Surrogate-model predictions

R3̄ ZnSnF₆(112̄0) covered by Fm3̄m Rh(111) | surrogate r2SCAN+rVV10 (remark: this method failed a lab check: work of separation) | work of separation 0.7 J/m²
Pm-3m TmIn3(100) on I4/mmm In(101) | surrogate r2SCAN+rVV10 | work of separation 1.51 J/m²
Pm3̄m YPt₃(100) covered by Fm3̄m Al(111) | surrogate r2SCAN+rVV10 | work of separation 4.49 J/m²
I4/m Ti5Te4(110) on P6/mmm HfB2(10-11) | surrogate r2SCAN+rVV10 | work of separation 1.44 J/m²